ML estimates (not first-principles results).

* (0001)-oriented Ti<sub>4</sub>TeS<sub>8</sub> surface (R-3m): ML-RPBE adsorption energy of O by RPBE 1.29 eV
* (0001)-oriented VAuB surface (P-3m1): ML-r2SCAN adsorption energy of F by r2SCAN 0.57 eV
* NdFeC2 (Cc), (021) surface: ML-RPBE adsorption energy of N by RPBE -0.61 eV
* (201)-oriented Th<sub>2</sub>Au<sub>2</sub>Pt surface (P4/mbm): ML-BEEF-vdW, on RPBE's structures adsorption energy of H by BEEF-vdW -0.45 eV
* (001)-oriented Y<sub>10</sub>Se<sub>19</sub> surface (P4<sub>2</sub>/n): an ML model of the study of adsorption in HSE06+D4 (starting from r2SCAN+rVV10's structures) adsorption energy of O by HSE06+D4 0.94 eV
* (110)-oriented Fe<sub>3</sub>Co<sub>4</sub>Sb surface (P4/mmm): ML-RPBE adsorption energy of O by RPBE -0.37 eV
* (010)-oriented BiRh<sub>2</sub>Te<sub>3</sub> surface (Pc): ML-RPBE adsorption energy of C by RPBE 4.34 eV
* Sc3VF7 (Cm), (10-1) surface: an ML model of the study of adsorption in HSE06 (starting from r2SCAN's structures) adsorption energy of S by HSE06 -2.05 eV
* Hf3Sn2Ir12Pd6Pb (P4/mmm), (113) surface: ML-r2SCAN adsorption energy of CO by r2SCAN -2.48 eV
* Co2OSi2 (P-3m1), (0001) surface: ML-RPBE adsorption energy of N by RPBE 0.53 eV
* (10-10)-oriented Zr<sub>2</sub>InN MAX phase surface: an ML model of the study of adsorption in HSE06 (starting from r2SCAN's structures) adsorption energy of H by HSE06 -0.73 eV
* Tb2SnSe4 (P2/m), (001) surface: an ML model of the study of adsorption in HSE06+D4 (starting from r2SCAN+rVV10's structures) adsorption energy of S by HSE06+D4 0.49 eV
* Sn2TiS4 (C2/m), (20-1) surface: ML-r2SCAN adsorption energy of H by r2SCAN 0.61 eV
* (11-22)-oriented Hf<sub>3</sub>Co<sub>6</sub>N<sub>8</sub> surface (P-31m): ML-r2SCAN adsorption energy of O by r2SCAN -0.21 eV
* (0001)-oriented CsPd<sub>14</sub>AgBTe<sub>2</sub> surface (P3): an ML model of the study of adsorption in HSE06 (starting from r2SCAN's structures) adsorption energy of S by HSE06 -0.15 eV
* (01-12)-oriented Ca<sub>4</sub>Pd<sub>2</sub>Au<sub>3</sub> surface (P-3m1): ML-RPBE adsorption energy of O by RPBE -0.76 eV
* (100)-oriented AgRh<sub>2</sub>Bi surface (Fm-3m): an ML model of the study of adsorption in HSE06 (starting from r2SCAN's structures) adsorption energy of H by HSE06 -0.51 eV
* (110)-oriented OsSb<sub>2</sub>O<sub>7</sub> surface (Cc): an ML model of the study of adsorption in HSE06+D4 (starting from r2SCAN's structures) adsorption energy of H by HSE06+D4 -1.75 eV
* (203)-oriented La<sub>2</sub>CoAgN surface (P4/mmm): an ML model of the study of adsorption in HSE06+D4 (starting from r2SCAN's structures) adsorption energy of Cl by HSE06+D4 -3.02 eV
* CaLuZn2 (P4/mmm), (102) surface: ML-RPBE adsorption energy of N by RPBE -1.14 eV
* (210)-oriented SmRhGa surface (Pnma): ML-RPBE adsorption energy of O by RPBE -1.05 eV
* (100)-oriented AcPd<sub>2</sub>Bi<sub>2</sub> surface (P2<sub>1</sub>/m): an ML model of the study of adsorption in HSE06 (starting from r2SCAN's structures) adsorption energy of H by HSE06 -0.17 eV
* (011)-oriented YAgAl surface (Imm2): ML-RPBE adsorption energy of CO by RPBE -1.30 eV
* (10-10)-oriented Zr<sub>5</sub>GeSb<sub>3</sub> surface (P6<sub>3</sub>/mcm): an ML model of the study of adsorption in HSE06+D4 (starting from r2SCAN's structures) adsorption energy of H2O by HSE06+D4 -1.15 eV